| crystal | theory | unrelaxed work of separation [J/m²] |
|---|---|---|
| monolayer SnSe2 on a Zn(0001) electrode | ML-r²SCAN+rVV10 | 0.65 |
| monolayer MoSSe (S side down) on a Ni(111) electrode | ML-r²SCAN+rVV10 | 1.48 |
| monolayer GaSe on TiN(100) | ML-r²SCAN+rVV10 | 0.59 |
| monolayer HfSe2 on an IrTe2 electrode | ML-r²SCAN+rVV10 | 0.28 |
| monolayer Bi2Se3 on V(110) | ML-r²SCAN+rVV10 | 5.54 |
| monolayer GaS on VSe2 | ML-r²SCAN+rVV10 | 0.26 |
| monolayer MoSi2N4 on an AuIn2(111) electrode | ML-r²SCAN+rVV10 | 0.29 |
| monolayer ZrS3 on VTe2 | ML-r²SCAN+rVV10 | 0.30 |
| monolayer PbI2 on a VSe2 electrode | ML-r²SCAN+rVV10 | 0.20 |
| monolayer α-In2Se3 (tetrahedral In down) on a Ti(10-11) electrode | ML-r²SCAN+rVV10 | 6.28 |
| monolayer HfS2 on a RhTe2 electrode | ML-r²SCAN+rVV10 | 0.26 |
| monolayer ZrS2 on AuAl2(111) | ML-r²SCAN+rVV10 | 1.03 |
| monolayer MoTe2 on 1T-TaS2 | ML-r²SCAN+rVV10 | 0.34 |
| monolayer PdSe2 on a PtTe electrode | ML-r²SCAN+rVV10 | 0.32 |
| monolayer Bi2Se3 on a Ti3C2Cl2 electrode | ML-r²SCAN+rVV10 | 0.23 |
| monolayer h-BN on a TiTe2 electrode | ML-r²SCAN+rVV10 | 0.25 |
| monolayer Bi2Se3 on TaSe2 | ML-r²SCAN+rVV10 | 0.26 |
| monolayer PbI2 on a Co(0001) electrode | ML-r²SCAN+rVV10 | 0.59 |
| monolayer WS2 on a VN(100) electrode | ML-r²SCAN+rVV10 | 0.57 |
| monolayer Bi2Te3 on an Ir(100) electrode | ML-r²SCAN+rVV10 | 2.86 |
| monolayer ZrS3 on a Ta(100) electrode | ML-r²SCAN+rVV10 | 6.49 |
| monolayer MoSe2 on Nb2CS2 | ML-r²SCAN+rVV10 | 0.37 |
| monolayer InSe on an Ir(111) electrode | ML-r²SCAN+rVV10 | 0.91 |
| monolayer PdSe2 on a TaN(100) electrode | ML-r²SCAN+rVV10 | 3.73 |
| monolayer BiOI on Sn(100) | ML-r²SCAN+rVV10 | 0.30 |
| monolayer Bi2Te3 on Au(111) | ML-r²SCAN+rVV10 | 0.75 |
| monolayer InSe on Ti(0001) | ML-r²SCAN+rVV10 | 5.13 |
| monolayer WS2 on a Cr(110) electrode | ML-r²SCAN+rVV10 | 1.73 |
| monolayer SnS on Hf(0001) | ML-r²SCAN+rVV10 | 4.50 |
| monolayer PbI2 on a Pd(111) electrode | ML-r²SCAN+rVV10 | 1.11 |
| monolayer PdSe2 on a Pb(111) electrode | ML-r²SCAN+rVV10 | 0.48 |